Learned estimates of DFT results for real and hypothetical materials (not simulated directly):

Ba2DyZn3As5O11 (space group No. 1) | ML-r²SCAN | ΔEf -1.98 eV per atom
β-Al1.25In0.5Ga0.25O3/β-Ga2O3 interface, coherently strained to (001)-oriented β-Al0.25Ga1.75O3 | an ML model of a dielectric-dependent hybrid + spin-orbit coupling (remark: this method failed a lab check) | electron barrier from the first layer into the second layer -0.41 eV
MgTc2O8 (space group No. 164) | ML-r²SCAN | hole mass 4.3 m0
Ge2H6KNO4S2 (space group No. 14) | ML-r2SCAN+rVV10 | hole mass 12.8 m0
CuMg2SrTe4 (space group C2/m) | ML-r2SCAN+rVV10 | bulk modulus B 37.2 GPa
Ba0.5Sr0.5HfO3/LaAl0.25Y0.75O3 interface, coherently strained to (001)-oriented PbSnO3 | an ML model of a dielectric-dependent hybrid + spin-orbit coupling (remark: this method failed a lab check) | electron barrier from the first layer into the second layer 1.17 eV
FeNiBeZn (space group No. 99), (113) face | ML-BEEF-vdW, on RPBE's structures | ΔE_CO* (BEEF-vdW) -1.63 eV
a-Si–N (79 at.% Si and 21 at.% N, density 2.543 g/cm³) | ML-r²SCAN (remark: a learned potential made the glass) | static dielectric constant ε0 16.4